Estimated by a model fitted to DFT

When the Ge_{Al}–Fe_{i} pair in α-Al2O3 is calculated with ML-estimated HSE06, the binding energy (positive if they attract) (Ge_Al(0) + Fe_i(0) → Ge_Al–Fe_i(0)) is 1.17 eV.
When Nb on Hf's site next to W on Hf's site in monoclinic HfO2 in P21/c is calculated with ML-HSE06 (remark: shallow levels aren't counted), the transition level below conduction band (+1/0) is 1.94 eV.